Machine-learning estimates, not calculations

crystal  method  work of separation (WoS) [J/m^2]
C2/c BiO2 (001) deposited on Fm-3m CdF2 (111)  ML-predicted r2SCAN+rVV10  0.79
Cmce Ga (100) deposited on P-31m Ta2N (0001)  ML-predicted r2SCAN+rVV10  3.73